Q: What does ML-r2SCAN meta-GGA give for the interface between Zr₃In and Si(001), with Sb segregated at the interface?
A: The interface energy E_int is -0.2 J/m^2.

Task: estimate the ML-r2SCAN meta-GGA result for the interface between Tl and Ge(110).
Answer: interface energy E_int 0.7 J/m^2

Q: What does ML-r2SCAN meta-GGA give for the interface between Ti₂Pd and InAs(001)?
A: The interface energy E_int is 0.0 J/m^2.

Q: What does ML-r2SCAN meta-GGA give for the interface between ErAu and AlGaN₂(101̄0)?
A: The interface energy E_int is -0.3 J/m^2.

Q: What does ML-r2SCAN meta-GGA give for the interface between ScNi₂Ga and Si(001)?
A: The interface energy E_int is 0.0 J/m^2.

Q: What does ML-r2SCAN meta-GGA give for the interface between Lu₃Si₅ and AlAs(001)?
A: The interface energy E_int is 0.2 J/m^2.

Task: estimate the ML-r2SCAN meta-GGA result for the interface between Sc₅Si₃ and 3C-SiC(110).
Answer: interface energy E_int 1.8 J/m^2

Q: What does ML-r2SCAN meta-GGA give for the interface between ErAs and ZnSe(001)?
A: The interface energy E_int is -0.2 J/m^2.

Task: estimate the ML-r2SCAN meta-GGA result for the interface between PtSi and AlSb(110).
Answer: interface energy E_int 0.3 J/m^2

Task: estimate the ML-r2SCAN meta-GGA result for the interface between TiSe and AlGaN₂(0001̄).
Answer: interface energy E_int 0.1 J/m^2

Task: estimate the ML-r2SCAN meta-GGA result for ScB12 on GaAs(110).
Answer: interface energy E_int 1.6 J/m^2

Q: What does ML-r2SCAN meta-GGA give for MgRh on Cd2SeTe(001)?
A: The interface energy E_int is 0.0 J/m^2.

Task: estimate the ML-r2SCAN meta-GGA result for the interface between Lu₅Si₃ and diamond(111).
Answer: interface energy E_int 3.0 J/m^2

Task: estimate the ML-r2SCAN meta-GGA result for ScZn12 on AlGaN2(0001).
Answer: interface energy E_int 1.0 J/m^2

Task: estimate the ML-r2SCAN meta-GGA result for the interface between Y₅Si₃ and Cd₂SeTe(001).
Answer: interface energy E_int -1.3 J/m^2

Task: estimate the ML-r2SCAN meta-GGA result for the interface between BaGe₆ and ZnO(0001).
Answer: interface energy E_int -0.4 J/m^2

Q: What does ML-r2SCAN meta-GGA give for RhSi on ZnTe(110)?
A: The interface energy E_int is 1.4 J/m^2.

Task: estimate the ML-r2SCAN meta-GGA result for the interface between TaCr₂ and InGaP₂(001).
Answer: interface energy E_int 0.5 J/m^2

Q: What does ML-r2SCAN meta-GGA give for the interface between HfC and BAs(110)?
A: The interface energy E_int is 1.1 J/m^2.

Q: What does ML-r2SCAN meta-GGA give for the interface between InP₃ and BeTe(001)?
A: The interface energy E_int is 0.7 J/m^2.

Task: estimate the ML-r2SCAN meta-GGA result for the interface between CoAl and Ga₂AsSb(001).
Answer: interface energy E_int 1.3 J/m^2

Task: estimate the ML-r2SCAN meta-GGA result for the interface between Er and Ga₂AsSb(110).
Answer: interface energy E_int -3.1 J/m^2

Task: estimate the ML-r2SCAN meta-GGA result for the interface between TiB and AlN(0001̄).
Answer: interface energy E_int 2.2 J/m^2

Task: estimate the ML-r2SCAN meta-GGA result for RuSb on α-Ga2O3(11-20).
Answer: interface energy E_int 1.4 J/m^2

Q: What does ML-r2SCAN meta-GGA give for Ir2Si on AlSb(001)?
A: The interface energy E_int is 0.3 J/m^2.

Task: estimate the ML-r2SCAN meta-GGA result for the interface between RuB₂ and AlGaN₂(0001̄).
Answer: interface energy E_int 1.9 J/m^2

Q: What does ML-r2SCAN meta-GGA give for the interface between ScPd and Si(001)?
A: The interface energy E_int is 0.2 J/m^2.

Q: What does ML-r2SCAN meta-GGA give for the interface between Y₅Si₃ and 4H-SiC(0001)?
A: The interface energy E_int is 1.5 J/m^2.

Task: estimate the ML-r2SCAN meta-GGA result for the interface between Rh₃Te₂ and AlN(101̄0).
Answer: interface energy E_int 2.2 J/m^2

Task: estimate the ML-r2SCAN meta-GGA result for the interface between ZrVSi and H-terminated diamond(001).
Answer: interface energy E_int 2.0 J/m^2

Task: estimate the ML-r2SCAN meta-GGA result for the interface between RhO₂ and ZnO(0001).
Answer: interface energy E_int 1.4 J/m^2

Task: estimate the ML-r2SCAN meta-GGA result for the interface between Zr₂Rh and SiGe(110).
Answer: interface energy E_int -0.4 J/m^2